Estimates, from a fitted model

ML-estimated band gap [eV]
P63/mmc Ba3NP = 1.11
Ba2.75Sr0.25MoN4 = 1.98
RbTi2H4C2O8 = 3.48
Cl3HILiTl = 3.04
GeI6Rb2 = 1.27
CsMg0.04W1.96O6 = 2.80
RbBa2Nb3O10 = 3.26
Mo0.995Ge0.005Se2 = 1.42
BGa4Sb5 = 0.70
Cd3CuF4O2 = 3.31
ClPd = 1.51
La2BiKS5 = 1.72
GePd0.95Pt0.05Se = 0.59
CuBiSe4 = 0.65
ZnW0.27Mo0.73O4 = 3.49
LaYV2O8 = 3.45
Er3FeIr3O13V = 1.16
Pnma SnZr0.3Ti0.7Se3 = 0.69
Y4Au2O9 = 2.46
GaSb0.03N0.97 = 2.61
Cu1.95Zn1.1Sn0.768Ge0.192Se4 = 1.06
P4/nmm BiCuOS0.46Se0.54 = 0.93
P-3m1 Er2O1.94S0.06Se = 3.51
BaGa4Se6.3Te0.7 = 2.53